Estimated by a model fitted to DFT

1. α-Al2O3 [R-3c], Zr occupying one Al site in the first coordination shell of an interstitial C atom: estimated HSE06 neutral binding energy 2.73 eV